However they are worded, all statements below give machine-learned estimates of the named method's results, not calculations or measurements. Some random noise has been added.

With ML-predicted r2SCAN, the segregation energy (minimum dopant energy over interface sites minus its energy within the semiconductor) for the PdGe (MnP type)/Ge(111) heterointerface hosting one Pt atom in an interstitial position (remark: an idealized interface) is -1.83 eV.
In the case of one Mg atom in place of a host Si atom at the interface that Si(001) forms with Na (remark: an idealized interface), the interface segregation energy (lowest-energy interface site minus semiconductor bulk site) from ML-predicted r2SCAN is -1.6 eV.
In the ML-predicted HSE06 description of Li at an interstitial site trapped at the Mo vacancy in bulk 2H-MoS2, the binding energy (separated minus paired, all defects neutral) is 2.3 eV.
What does ML-predicted r2SCAN give for the relaxed separation work (lower of the values for leaving the impurity on the film or on the substrate) of the Sn(100)/Mo2N(101) (anti-anatase structure) junction incorporating 7.9e14 Cl atoms per square centimetre (remark: not checked against measurements)? about 0.1 J/m2.
For an extra Mo atom between lattice sites at the boundary between Si(001) and a film of amorphous Ga0.7La0.3O1.5 (remark: an idealized interface; a learned potential made the glass), we find the ML-predicted r2SCAN segregation energy (final minus initial energy as the dopant leaves the semiconductor interior for the best interface site) to be -0.2 eV.
Applied to the Rh(001)/rutile-type IrO2(100) junction incorporating 4.7 C atoms per square nanometre (remark: this method has passed no lab check, and failed one on pairs that react), ML-predicted r2SCAN+rVV10 gives the relaxed separation work as about 2.34 J/m².
Result for GaAs with Bi occupying one As site sitting right next to a vacancy on the Ga sublattice, ML-predicted HSE06 level, binding energy (neutral pair relative to its separate neutral parts, positive if bound): 0.8 eV.
